* MnZnAs (P4/nmm): ML-r²SCAN lowest plasma frequency 1.96 eV
* SrNiGa (Pnma): ML-r²SCAN interband ε2 (5 eV) 4.22
* Rb$_{2}$CrOF$_{5}$ (Cmcm): ML-r2SCAN+U estimated least direct gap slope with log volume 0.00 eV
* AgCoF$_{3}$ (P6$_{3}$/mmc): ML-r²SCAN magnetic moment 0.000 μB per atom